Neural-network predictions for materials that may not exist

amorphous SiO2/HfO2 with an oxide layer of 75% P and 25% Pr by ML-r2SCAN (remark: a learned potential made the glass; this method failed a lab check; the HfO2 is largely crystalline) => V_th shift -0.513 V
a-SiO₂/a-HfO₂ interface with ScO_x interlayer by ML-r2SCAN (remark: a learned potential made the glass; this method failed a lab check; the HfO2 is largely crystalline) => V_th shift -0.118 V
SiO₂/HfO₂ (amorphous, oxide dipole layer with Zr/Y = 75/25) by ML-r2SCAN (remark: a learned potential made the glass; this method failed a lab check; the HfO2 is largely crystalline) => V_th shift -0.152 V
amorphous SiO₂/HfO₂ gate stack with 10.9×10¹⁴ cations/cm² in its 50% Rb–50% La oxide dipole layer by ML-r2SCAN (remark: a learned potential made the glass; this method failed a lab check; the HfO2 is largely crystalline) => V_th shift -1.376 V
SiO₂/HfO₂ (amorphous, oxide dipole layer with Al/Hg = 75/25) by ML-r2SCAN (remark: a learned potential made the glass; this method failed a lab check; the HfO2 is largely crystalline) => V_th shift -0.336 V
SiO₂/HfO₂ (amorphous, oxide dipole layer with Pb/Zr = 75/25) by ML-r2SCAN (remark: a learned potential made the glass; this method failed a lab check; the HfO2 is largely crystalline) => V_th shift -0.726 V
amorphous SiO2/HfO2 with an oxide layer of 75% Tc and 25% Pr by ML-r2SCAN (remark: a learned potential made the glass; this method failed a lab check; the HfO2 is largely crystalline) => V_th shift -0.334 V
SiO₂/HfO₂ (amorphous, oxide dipole layer with Gd/Zr = 50/50) by ML-r2SCAN (remark: a learned potential made the glass; this method failed a lab check; the HfO2 is largely crystalline) => V_th shift -0.257 V
SiO₂/HfO₂ (amorphous, oxide dipole layer with Al/V = 50/50) by ML-r2SCAN (remark: a learned potential made the glass; this method failed a lab check; the HfO2 is largely crystalline) => V_th shift 0.029 V
SiO₂/HfO₂ (amorphous, oxide dipole layer with Th/Lu = 75/25) by ML-r2SCAN (remark: a learned potential made the glass; this method failed a lab check; the HfO2 is largely crystalline) => V_th shift -0.329 V
amorphous SiO2/HfO2 with an oxide layer of 75% Dy and 25% Ge by ML-r2SCAN (remark: a learned potential made the glass; this method failed a lab check; the HfO2 is largely crystalline) => V_th shift -0.312 V
amorphous SiO2/HfO2 with an oxide layer of 50% Dy and 50% Ge by ML-r2SCAN (remark: a learned potential made the glass; this method failed a lab check; the HfO2 is largely crystalline) => V_th shift -0.199 V
SiO₂/HfO₂ (amorphous, oxide dipole layer with Ga/Eu = 75/25) by ML-r2SCAN (remark: a learned potential made the glass; this method failed a lab check; the HfO2 is largely crystalline) => V_th shift -0.046 V
SiO₂/HfO₂ (amorphous, oxide dipole layer with C/Mg = 75/25) by ML-r2SCAN (remark: a learned potential made the glass; this method failed a lab check; the HfO2 is largely crystalline) => V_th shift -0.544 V
SiO₂/HfO₂ (amorphous, oxide dipole layer with Dy/V = 50/50) by ML-r2SCAN (remark: a learned potential made the glass; this method failed a lab check; the HfO2 is largely crystalline) => V_th shift -0.222 V
SiO₂/HfO₂ (amorphous, oxide dipole layer with Sn/Mg = 75/25) by ML-r2SCAN (remark: a learned potential made the glass; this method failed a lab check; the HfO2 is largely crystalline) => V_th shift -0.097 V